Neural-network predictions for possibly hypothetical materials

SrPd5 (space group P6/mmm, hexagonal) was studied in ML-PBEsol, where its electrical resistivity at 300 K equals 20.3 μΩ·cm.
Within ML-r2SCAN+rVV10 with HSE06 band edges, Fm-3m NbN(100) on R-3m GeSb2Te4(0001) (remark: this method failed a lab check) is found to have a Schottky barrier height for electrons of -0.29 eV.
Within ML-r2SCAN+rVV10, P63/mmc V2AlC(0001) on Pnma Sr2Sn(100) (remark: this method failed a lab check) is found to have an ideal work of separation of 1.60 J m-2.
Within ML-r2SCAN+rVV10, cubic DyH2(111) on tetragonal SrS2(100) (remark: this method failed a lab check) is found to have an ideal work of separation of 1.61 J m-2.
an Au3Zn8(001) slab (space group C2/m, monoclinic) was studied in ML-RPBE, where its energy of sulfur adsorption with the revised Perdew–Burke–Ernzerhof (RPBE) functional equals -0.42 eV.
Within ML-r²SCAN, a neutral vacant zirconium site in Zr3TiO8 (space group P-1, triclinic) (Zr-rich) is found to have a defect formation energy of 14.68 eV.
Sr7Y2Lu2SnO14 (space group P-1) was studied in ML-r2SCAN+rVV10, where its predicted energy band gap equals 2.47 eV.
Within ML-r²SCAN, Mn2AsP (space group Pmma) is found to have a modulus of rigidity of 42.9 GPa.
CsFrMoSe4 (space group P21/m, monoclinic) was studied in ML-r2SCAN+rVV10, where its formation energy equals -1.03 eV/atom.
Si on Ga's site in GaN (space group P63mc) was studied in ML-HSE06 (remark: further charges may be stable), where its (0/+) thermodynamic transition level above the valence band edge equals 3.19 eV.
a Co2AlSn(001) slab (space group P42/mmc, tetragonal) was studied in ML-r²SCAN, where its WF equals 4.42 eV.
In6HfAl (space group P4/mmm, tetragonal) was studied in ML-r²SCAN, where its formation energy equals 0.00 eV/atom.